Output of a DFT surrogate for materials that may not exist:

## AgSb<sub>2</sub>CuO<sub>2</sub>S<sub>2</sub> [P-4m2, tetragonal]
ML-r2SCAN shifted to the HSE06 gap results
RI at 589 nm: 3.45

## Rb<sub>3</sub>Sr<sub>2</sub>PaSe<sub>6</sub> [C2/m, monoclinic]
ML-r2SCAN+rVV10 shifted to the HSE06 gap results
RI at 589 nm: 2.25

## ZnSiP<sub>2</sub> [I-42d, tetragonal]
ML-r2SCAN shifted to the HSE06 gap results
RI at 589 nm: 3.29

## LaY<sub>3</sub>O<sub>6</sub> [Ia-3, cubic]
ML-r2SCAN shifted to the HSE06 gap results
RI at 589 nm: 1.95

## C<sub>2</sub>O<sub>7</sub>Cl<sub>6</sub> [P-1, triclinic]
ML-r2SCAN+rVV10 shifted to the HSE06 gap results
RI at 589 nm: 1.72

## Sr4Si3Sn3N6O6 [Pnma]
ML-r2SCAN+rVV10 shifted to the HSE06 gap results
RI at 589 nm: 2.18

## Ca<sub>2</sub>ThMnSe<sub>4</sub>S [Pmm2, orthorhombic]
ML-r2SCAN shifted to the HSE06 gap results
RI at 589 nm: 2.82

## Ag<sub>2</sub>In<sub>2</sub>SiSe<sub>6</sub> [Cc, monoclinic]
ML-r2SCAN+rVV10 shifted to the HSE06 gap results
RI at 589 nm: 2.96

## IrInSi3P4 [P1]
ML-r2SCAN shifted to the HSE06 gap results
RI at 589 nm: 4.24

## ZnSnSi<sub>2</sub>O<sub>6</sub> [C2/c, monoclinic]
ML-r2SCAN+U shifted to the HSE06 gap results
RI at 589 nm: 1.87

## Co(TeO<sub>4</sub>)F [C2/c, monoclinic]
ML-r2SCAN+U shifted to the HSE06 gap results
RI at 589 nm: 2.19

## HgV<sub>2</sub>(P<sub>2</sub>O<sub>7</sub>)<sub>2</sub> [P-1, triclinic]
ML-r2SCAN+U shifted to the HSE06 gap results
RI at 589 nm: 1.78

## K<sub>2</sub>HoIrH<sub>6</sub> [Fm-3m, cubic]
ML-r2SCAN shifted to the HSE06 gap results
RI at 589 nm: 2.35

## EuAgPH<sub>2</sub>Cl<sub>4</sub> [P4mm, tetragonal]
ML-r2SCAN shifted to the HSE06 gap results
RI at 589 nm: 1.95

## Ti7Cr16RhO36 [Cc]
ML-r2SCAN+U shifted to the HSE06 gap results
RI at 589 nm: 2.49

## Ca2ZnBiAs [P21/m]
ML-r2SCAN shifted to the HSE06 gap + spin-orbit coupling results
RI at 589 nm: 3.98

## Sr<sub>2</sub>AgInTe<sub>5</sub> [Cmc2<sub>1</sub>, orthorhombic]
ML-r2SCAN+rVV10 shifted to the HSE06 gap results
RI at 589 nm: 3.51

## KH<sub>3</sub>PdCO<sub>4</sub> [P-1, triclinic]
ML-r2SCAN+rVV10 shifted to the HSE06 gap results
RI at 589 nm: 1.79

## K<sub>2</sub>Sr<sub>4</sub>ZrSe<sub>10</sub> [P1, triclinic]
ML-r2SCAN+rVV10 shifted to the HSE06 gap results
RI at 589 nm: 2.68

## Y3Tl5In6I18Cl8 [P21/c]
ML-r2SCAN+rVV10 shifted to the HSE06 gap results
RI at 589 nm: 2.31

## La(SiO<sub>3</sub>)(OH) [P2<sub>1</sub>2<sub>1</sub>2<sub>1</sub>, orthorhombic]
ML-r2SCAN shifted to the HSE06 gap results
RI at 589 nm: 1.76

## C<sub>10</sub>H<sub>8</sub>N<sub>8</sub> [P-1, triclinic]
ML-r2SCAN+rVV10 shifted to the HSE06 gap results
RI at 589 nm: 1.93

## C<sub>9</sub>H<sub>20</sub>LiTa<sub>3</sub>O<sub>2</sub>S [P-1, triclinic]
ML-r2SCAN+rVV10 shifted to the HSE06 gap results
RI at 589 nm: 1.96

## RbScS<sub>2</sub> [P6<sub>3</sub>/mmc, hexagonal]
ML-r2SCAN shifted to the HSE06 gap results
RI at 589 nm: 2.36